Estimates for ideal, clean interfaces

surrogate r2SCAN+rVV10 predicts that InP(110)/LaCuOSe(100) has an interface separation energy of 0.63 J/m².

surrogate r2SCAN+rVV10 predicts that Rh(111)/Na2PtO2(011) (remark: this method failed a lab check: work of separation) has an interface separation energy of 0.89 J/m².